Calculated results with some random noise added

β-Ga2O3 (space group C2/m), Be on Ga's site next to Mg on Ga's site; approximate hybrid DFT (HSE06) (remark: the host may rearrange around Be_Ga–Mg_Ga(+1)); pairing energy (Fermi level at the host's own trapped hole's level, positive if bound): 0.46 eV
wurtzite AlN (space group P63mc), Zn on Al's site next to Zr on Al's site; approximate hybrid DFT (HSE06); pairing energy (Zn_Al^{-} + Zr_Al^{0} → (Zn_Al-Zr_Al)^{-}, positive if bound): -0.08 eV
ZnO, nearest-neighbor F_O–Cl_O pair; approximate hybrid DFT (HSE06); pairing energy (neutral pair from neutral constituents, positive if bound): -1.01 eV
Ge, nearest-neighbor O_i–N_Ge pair; approximate hybrid DFT (HSE06); pairing energy (E_F = E_v + E_g/2, positive if bound): 0.87 eV
MgO, nearest-neighbor H_i–Ti_Mg pair; approximate hybrid DFT (HSE06); pairing energy (E_F = E_v + E_g/2, positive if bound): -0.5 eV
monoclinic HfO2, nearest-neighbor H_i–Si_Hf pair; approximate hybrid DFT (HSE06); pairing energy (Si_Hf^{0} + H_i^{+} → (Si_Hf-H_i)^{+}, positive if bound): 0.92 eV
hexagonal La2O3 (space group P-3m1), nearest-neighbor Y_La–Y_La pair; approximate hybrid DFT (HSE06); pairing energy (Y_La^{0} + Y_La^{0} → (Y_La-Y_La)^{0}, positive if bound): -0.08 eV
α-quartz SiO2 (space group P3221), interstitial F next to interstitial F; approximate hybrid DFT (HSE06) (remark: the host may rearrange around F_i–F_i(0); F_i(+1) can rearrange into a lower defect; F_i can rearrange into a lower defect); pairing energy (p-type limit, E_F = E_v, positive if bound): 0.51 eV
GaN, nearest-neighbor Li_Ga–B_Ga pair; approximate hybrid DFT (HSE06); pairing energy (B_Ga^{0} + Li_Ga^{2-} → (B_Ga-Li_Ga)^{2-}, positive if bound): 0.3 eV
β-Si3N4, nearest-neighbor C_Si–B_Si pair; approximate hybrid DFT (HSE06); pairing energy (E_F = E_v + E_g/2, positive if bound): 0.2 eV
C (space group Fd-3m), Sn on C's site next to interstitial C; approximate hybrid DFT (HSE06) (remark: Sn_C–C_i(-1) may not be converged); pairing energy (Sn_C^{0} + C_i^{-} → (Sn_C-C_i)^{-}, positive if bound): 2.71 eV
4H-SiC (space group P63mc), nearest-neighbor N_C–Cl_C pair; approximate hybrid DFT (HSE06); pairing energy (Cl_C^{-} + N_C^{+} + e⁻ → (Cl_C-N_C)^{-}, positive if bound): 0.87 eV
monoclinic ZrO2 (space group P21/c), nearest-neighbor V_O–Ti_Zr pair; approximate hybrid DFT (HSE06); pairing energy (n-type limit, E_F = E_c, positive if bound): 0.05 eV
InGaZnO4 (space group P2/m), N on O's site next to a vacancy of Ga, an ordered alloy; approximate hybrid DFT (HSE06) (remark: the host may rearrange around N_O–v_Ga(+2); the host may rearrange around N_O(+2); the host may rearrange around v_Ga(0); v_Ga can rearrange into a lower defect); pairing energy (N_O^{2+} + V_Ga^{0} → (N_O-V_Ga)^{2+}, positive if bound): 5.75 eV
2H-WSe2 (space group P63/mmc), nearest-neighbor H_i–V_Se pair; approximate hybrid DFT (HSE06); pairing energy (V_Se^{-} + H_i^{0} → (V_Se-H_i)^{-}, positive if bound): 2.35 eV
HfZrO4 (space group Pc), nearest-neighbor F_O–Al_Zr pair, alloy with ordered site occupancy; approximate hybrid DFT (HSE06); pairing energy (Al_Zr^{-} + F_O^{+} → (Al_Zr-F_O)^{0}, positive if bound): 0.84 eV